Q: What does ML-DFT (r2SCAN) give for Pd9Au2Hg2InSb2 [R3, no. 146]?
A: The Drude plasma energy ħΩ_p is 4.34 eV.